Estimated by a model fitted to DFT

Crystal & Theory & Remark & Ideal work of separation (W$_{sep}$) [J m⁻²] \\
\hline
PdSi(111)/Fe$_{3}$Si(111) interface & surrogate r2SCAN+rVV10 & - & 4 \\
Al$_{2}$TiO$_{5}$(011)/Tm$_{2}$O$_{2}$S(0001) interface & surrogate r2SCAN+rVV10 & - & 1.2 \\
Gd$_{3}$BiO$_{3}$(20$\bar{1}$)/YSF(0001) interface & surrogate r2SCAN+rVV10 & - & 1.6 \\
PtGe(011)/Cu$_{2}$SnTe$_{3}$(121) interface & surrogate r2SCAN+rVV10 & - & 0.9 \\
Ta$_{2}$Si(101)/Ti$_{2}$AlC(0001) interface & surrogate r2SCAN+rVV10 & - & 4.1 \\
LiC(101)/Li$_{2}$ZrF$_{6}$(10$\bar{1}$1) interface & surrogate r2SCAN+rVV10 & - & 0.3 \\
K$_{2}$SnCl$_{6}$(110)/CsCl(110) interface & surrogate r2SCAN+rVV10 & - & 0.2 \\
TiSi$_{2}$(021) [Cmcm]/KBr(110) interface & surrogate r2SCAN+rVV10 & this method failed a lab check: work of separation & 0.3 \\